Predictions of a model fitted to DFT for materials that may not exist (not first-principles results)

CaPaV$_{5}$Ni$_{2}$ (space group I4mm, no. 107) by ML-r2SCAN -> interband ε$_{2}$ averaged over 800–2500 nm 51.6
Ca$_{5}$Ag$_{2}$Bi (space group I4/mcm, no. 140) by ML-r2SCAN -> density of states at the Fermi level 0.527 per eV per atom